Crystal	Space group	Case	Theory	Result
SbO(AsO4)	P212121	at 300 K	ML-r2SCAN meta-GGA	phonon thermal conductivity of the isotopically pure crystal 6.1 W/(m K)
K2Be3O4	C2/c	at 300 K	ML-r2SCAN meta-GGA	phonon thermal conductivity of the isotopically pure crystal 4.4 W/(m K)
HgBa₂AsP	Cmc2₁	temperature: 300	ML-r2SCAN+rVV10	average lattice thermal conductivity κ_L at 300 K without isotope scattering (Boltzmann transport equation, r2SCAN) 1.08 W/(m K)
MnBaKO₄	Pnma	absolute temperature 300 K	ML-r2SCAN+U	phonon thermal conductivity of the isotopically pure crystal 0.81 W/(m K)